Estimates for ideal, clean interfaces

LaMg2(111) grown on Pd2Si(10-10) / surrogate r2SCAN+rVV10 / work of separation 3.06 J m-2